## HfScP2 (P-3m1)
ML-r²SCAN results
K: 121 GPa